Estimates for ideal, clean interfaces

Y4C5(010)/RbHoO2(10-14)
functional: surrogate r²SCAN+rVV10
remark: this method failed a lab check: work of separation
work of separation: 1.5 J/m²

NiAl(110) on B-ended W2B(001) (CuAl2 structure)
functional: surrogate r²SCAN+rVV10
remark: this method has passed no lab check, and failed one on pairs that react
work of separation: 3.6 J/m²

R-3c LaAlO3(10-14) on Fm-3m PbSe(110)
functional: surrogate r²SCAN+rVV10
work of separation: 0.7 J/m²

Nb(110)/SnO2(101) (rutile structure) interface
functional: surrogate r²SCAN+rVV10
remark: this method failed a lab check: a work of adhesion's change between two substrates
work of separation: 4 J/m²

Ga(111)/KTbS2(10-14)
functional: surrogate r²SCAN+rVV10
remark: this method failed a lab check: work of separation
work of separation: 0.8 J/m²

CuS2(100)/Y2BiO2(001)
functional: surrogate r²SCAN+rVV10
work of separation: 3 J/m²

W2C(101)/Fe(110)
functional: surrogate r²SCAN+rVV10
work of separation: 4.4 J/m²

K(110)/Ti-terminated Ti5Si3(0001) (Mn5Si3 structure) interface
functional: surrogate r²SCAN+rVV10
remark: this method has passed no lab check, and failed one on pairs that react
work of separation: 0.8 J/m²

Pt3Ge2(100)/Pt2Si(101)
functional: surrogate r²SCAN+rVV10
work of separation: 2.9 J/m²

Cs2HgO2(110)/HfS2(0001)
functional: surrogate r²SCAN+rVV10
work of separation: 0.3 J/m²

BaAg2(011)/NdZn(110)
functional: surrogate r²SCAN+rVV10
work of separation: 1.4 J/m²

SrTl(100)/Ir(100)
functional: surrogate r²SCAN+rVV10
work of separation: 3.4 J/m²

Cmc21 Gd3GaO6(110) on P-3m1 BaMg2P2(10-11)
functional: surrogate r²SCAN+rVV10
work of separation: 1 J/m²

I41/amd Sn(110) on Fm-3m Na2Te(110)
functional: surrogate r²SCAN+rVV10
remark: this method failed a lab check: work of separation
work of separation: 0.5 J/m²

YMg(100)/HfTe2(0001)
functional: surrogate r²SCAN+rVV10
work of separation: 1.6 J/m²

SrF2(111)/Mg3Sb2(0001)
functional: surrogate r²SCAN+rVV10
work of separation: 0.5 J/m²